# Estimates from a network trained on simulations (not first-principles results)

Calculations on La3AgSnS7 in P63 with ML-r2SCAN yield a shear sound velocity of 2.41 km/s.